Properties predicted by machine learning for materials that may not exist (not simulated directly):

| Crystal | Space group | Functional | Estimated energy gap [eV] |
|---|---|---|---|
| NiFe<sub>2</sub>Te<sub>6</sub> | C2/m | ML-HSE06 | 0.00 |
| orthorhombic ZrMo<sub>2</sub>O<sub>8</sub> | - | an ML model of an optimally tuned hybrid with spin-orbit coupling | 5.57 |